Estimated by a model fitted to DFT

surrogate r2SCAN+rVV10 gives an orthorhombic Cr3C (001)/hexagonal Zr2InN (10-10) stack a work of separation (WoS) of 2.95 J m⁻².
surrogate r2SCAN+rVV10 predicts that P63/mmc NiSb(10-10) on I4/mmm Gd2BiO2(001) has a work of separation (WoS) of 2.19 J m⁻².
surrogate r2SCAN+rVV10 gives a rhombohedral RbTmO2 (0001)/trigonal CaMg2As2 (0001) stack a work of separation (WoS) of 0.26 J m⁻².
surrogate r2SCAN+rVV10 predicts that a hexagonal NdGa2 (10-11)/orthorhombic titanium digermanide (111) stack has a work of separation (WoS) of 2.01 J m⁻².
surrogate r2SCAN+rVV10 predicts that a gallium selenide (0001) (P-6m2)/orthorhombic Na2PtO2 (010) stack has a work of separation (WoS) of 0.47 J m⁻².
surrogate r2SCAN+rVV10 predicts that R-3m RbSmS2(0001) on P-3m1 Ac2O3(0001) has a work of separation (WoS) of 0.13 J m⁻².
surrogate r2SCAN+rVV10 predicts that an orthorhombic Hf3AlN (021)/tetragonal barium orthostannate (001) stack (remark: this method failed a lab check: work of separation) has a work of separation (WoS) of 1.41 J m⁻².
surrogate r2SCAN+rVV10 gives a tetragonal NaMgAs (101)/orthorhombic Sr2In2O5 (100) stack a work of separation (WoS) of 2.62 J m⁻².
surrogate r2SCAN+rVV10 gives the platinum (111)/barium fluoride (111) interface (remark: this method failed a lab check: a work of adhesion's change between two substrates) an interfacial cleavage energy of 0.63 J m⁻².
surrogate r2SCAN+rVV10 predicts that a cubic TbMg (111)/orthorhombic yttrium orthoaluminate (110) stack (remark: this method failed a lab check: work of separation) has a work of separation (WoS) of 1.98 J m⁻².
surrogate r2SCAN+rVV10 predicts that a hexagonal beryllium (10-10)/cubic rubidium hexachloroplatinate (100) stack (remark: this method failed a lab check: work of separation) has a work of separation (WoS) of 0.37 J m⁻².
surrogate r2SCAN+rVV10 predicts that Fd-3m PrPt2(110) on I-42m V3S(100) has a work of separation (WoS) of 3.42 J m⁻².
surrogate r2SCAN+rVV10 gives a tetragonal Y2BiO2 (001)/tetragonal InGaAs2 (001) [zincblende (100)] stack (remark: this method failed a lab check: work of separation) a work of separation (WoS) of 2.37 J m⁻².
surrogate r2SCAN+rVV10 gives Pb(001) on TaN-ended Ta2N(−12−11) (ε-Fe2N structure) (remark: this method has passed no lab check, and failed one on pairs that react) an interfacial cleavage energy of 1.83 J m⁻².
surrogate r2SCAN+rVV10 gives Cmcm Nb2B3(010) on Fm-3m ZrN(100) a work of separation (WoS) of 5.27 J m⁻².
surrogate r2SCAN+rVV10 predicts that an orthorhombic nickel germanide (101)/titanium disilicide (021) (Cmcm) stack has a work of separation (WoS) of 2.99 J m⁻².